Estimates for ideal, clean interfaces

| Formula | Functional | Remark | Result |
|---|---|---|---|
| TiN(001) on B-ended ReB2(0001) (rhenium diboride structure) | surrogate r2SCAN+rVV10 | this method has passed no lab check, and failed one on pairs that react | interface separation energy 1.91 J m-2 |
| film of W2C(010) (Pbcn) on Al4CO4(110) (Cmc21) | surrogate r2SCAN+rVV10 | this method failed a lab check: work of separation | work of separation per unit area 2.02 J m-2 |
| film of MgAu(110) (Pm-3m) on Al(100) (Fm-3m) | surrogate r2SCAN+rVV10 | - | work of separation per unit area 1.91 J m-2 |
| F-43m ZnS(110) on I41/a SrZnF4(001) | surrogate r2SCAN+rVV10 | - | work of separation per unit area 0.64 J m-2 |